Neural-network predictions for materials that may not exist (not simulated directly):

Within ML-r²SCAN, Nb₂Zn₃Al [P6₃/mmc] is found to have an rms Fermi velocity ⟨v_F²⟩^(1/2) of 3.8 ×10⁵ m/s. YAs2 [Pnma] was studied in ML-r²SCAN, where its rms Fermi velocity ⟨v_F²⟩^(1/2) equals 4.5 ×10⁵ m/s. Within ML-r²SCAN, La8Ga2Pd2Au [Imm2] is found to have a D(E_F) of 0.9 per eV per atom. Within ML-r²SCAN, Au4YSn2Bi [I4/mmm] is found to have a D(E_F) of 0.42 per eV per atom. Li₂SnF₆ (lithium hexafluorostannate) [P4₂/mnm] (300 K) was studied in ML-r²SCAN, where its κ_lat equals 2.7 W/(m K). C₁₅H₁₁NOHf₂ [P1̄] was studied in ML-r2SCAN+rVV10 shifted to the HSE06 gap, where its optical anisotropy Δn (589 nm) equals 0.3. Within ML-r2SCAN+rVV10, a-SiYCaON (18.5 at.% Si, 17.2 at.% Y, 8.4 at.% Ca, 25.1 at.% O and 30.7 at.% N) (remark: a learned potential made the glass) is found to have a mean cation coordination number of 5.2. Within ML-r²SCAN, Rb₂LiHfOF₅ [Cmcm] is found to have a VB1–VB2 splitting of 0.00 eV.